Estimated by a model fitted to DFT

Li(110) on a Sc4C3(110) substrate by estimated r2SCAN+rVV10 (remark: this method failed a lab check: work of separation) => work of separation 1.37 J/m²
Ca3SiO(001) on an AlGaAs2(100) [zincblende (110)] substrate by estimated r2SCAN+rVV10 => work of separation 1.34 J/m²
Ag3Sn(100) on a LaAsTe(100) substrate by estimated r2SCAN+rVV10 (remark: this method failed a lab check: work of separation) => work of separation 0.85 J/m²
Pnma ZrPtGe(101) on Fm-3m Ca(100) by estimated r2SCAN+rVV10 => work of separation 2.35 J/m²
FeAs2(010) on a K2PtCl4(001) substrate by estimated r2SCAN+rVV10 => work of separation 0.15 J/m²
Mo3Si(100) on a Ta2Si(101) substrate by estimated r2SCAN+rVV10 => work of separation 4.95 J/m²
Ta-ended tungsten carbide-structured TaN(10−12) covered by CuZn(110) by estimated r2SCAN+rVV10 (remark: this method has passed no lab check, and failed one on pairs that react) => work of separation 3.35 J/m²
Zr2Ni(110) on a ZrRu(111) substrate by estimated r2SCAN+rVV10 => work of separation 4.29 J/m²
NbAs2(001) on a trigonal SiO2(01-11) substrate by estimated r2SCAN+rVV10 (remark: this method failed a lab check: work of separation) => work of separation 1.94 J/m²
Pm-3m ErMg(111) on Fm-3m Ca(111) by estimated r2SCAN+rVV10 => work of separation 1.5 J/m²
Au(100) on a NbSi2(10-10) substrate by estimated r2SCAN+rVV10 => work of separation 2.82 J/m²
Ir(111) on a trigonal La2O3(0001) substrate by estimated r2SCAN+rVV10 (remark: this method failed a lab check: work of separation) => work of separation 1.41 J/m²
K2PtS2(011) on a TlInS2(0001) substrate by estimated r2SCAN+rVV10 => work of separation 0.41 J/m²
LaRh2(111) on a PrMg(100) substrate by estimated r2SCAN+rVV10 => work of separation 2.58 J/m²
Co2MnSi(111) on a Pt3Ge2(100) substrate by estimated r2SCAN+rVV10 => work of separation 3.97 J/m²
RuO2(110) on a Ba2ZnSb2(010) substrate by estimated r2SCAN+rVV10 (remark: this method failed a lab check: work of separation) => work of separation 1.55 J/m²
Im-3m W(100) on Pm-3m CsBr(110) by estimated r2SCAN+rVV10 (remark: this method failed a lab check: work of separation) => work of separation 0.58 J/m²
ScAlO3(001) on a Bi12GeO20(110) substrate by estimated r2SCAN+rVV10 => work of separation 1.11 J/m²
TiGa3(112) on a TiB2(0001) substrate by estimated r2SCAN+rVV10 => work of separation 4.21 J/m²
P4/mmm CuAu(101) on I41/amd WB(112) by estimated r2SCAN+rVV10 => work of separation 3.03 J/m²
VNi3(112) on a VTc(111) substrate by estimated r2SCAN+rVV10 => work of separation 4.45 J/m²
In(001) on a ZnO(10-10) substrate by estimated r2SCAN+rVV10 (remark: this method failed a lab check: work of separation) => work of separation 1.1 J/m²
Ti-ended Ti5Si3(10−11) covered by Au(111) by estimated r2SCAN+rVV10 (remark: this method has passed no lab check, and failed one on pairs that react) => work of separation 3.2 J/m²
LiCl(110) covered by Cr(110) by estimated r2SCAN+rVV10 (remark: this method failed a lab check: a work of adhesion's change between two substrates) => work of separation 0.75 J/m²
Ni3N(0001) on a RuS2(100) substrate by estimated r2SCAN+rVV10 (remark: this method failed a lab check: work of separation) => work of separation 2.67 J/m²
PbF2(110) on a CrN(100) substrate by estimated r2SCAN+rVV10 => work of separation 1.02 J/m²
Pnma Pt3Ge2(100) on C2/c ZrMo2O8(20-1) by estimated r2SCAN+rVV10 (remark: this method failed a lab check: work of separation) => work of separation 0.93 J/m²
HoTl(100) on a fcc Co(100) substrate by estimated r2SCAN+rVV10 => work of separation 3.34 J/m²
YGe(010) on an InTaO4(110) substrate by estimated r2SCAN+rVV10 (remark: this method failed a lab check: work of separation) => work of separation 2.47 J/m²
Pmmn Cu3Sn(001) on I4/mmm TiAl3(001) by estimated r2SCAN+rVV10 => work of separation 2.69 J/m²
Ti-ended Ti5Si3(10−11) covered by Sb(0001) by estimated r2SCAN+rVV10 (remark: this method has passed no lab check, and failed one on pairs that react) => work of separation 1.88 J/m²
PbF2(111) covered by Ta(110) by estimated r2SCAN+rVV10 (remark: this method failed a lab check: a work of adhesion's change between two substrates) => work of separation 1.79 J/m²